Estimated by a model fitted to DFT

1. VN (100)/NdHg (111): ML-r2SCAN+rVV10 work of separation per unit area 1.77 J/m2
2. InBi (001)/hexagonal Co (10-10): ML-r2SCAN+rVV10 work of separation per unit area 1.83 J/m2
3. Zr5Si3 (10-10)/Ni3S2 (10-11): ML-r2SCAN+rVV10 work of separation per unit area 3.31 J/m2
4. InTe (100)/Si (100): ML-r2SCAN+rVV10 (remark: this method failed a lab check: work of separation) work of separation per unit area 1.24 J/m2